Estimated by a model fitted to DFT

compound	theory	work of separation [J/m²]
cubic TmAu(100)/TiSi2(001) (Fddd) stack	estimated r2SCAN+rVV10	2.9
P4/mbm Hf3Si2(111) on Im-3m W(110)	estimated r2SCAN+rVV10	4.7